Crystal	Space group	Functional	Remark	Result
Fe2 In3 Li13 Sc2 Zr3	#12	ML-DFT (r2SCAN)	-	heat of formation -0.1 eV atom⁻¹
cubic LaTe(100) on a cubic Si(111) substrate	-	ML-r2SCAN+rVV10	this method failed a lab check	interface separation energy 1.8 J/m2
Zr3Ga2B4	Immm	ML-DFT (r2SCAN)	-	G-modulus 135 GPa
Ho3Zn3C	Fd-3m	ML-DFT (r2SCAN)	-	average linear thermal expansivity at T = 300 K 12 ppm/°C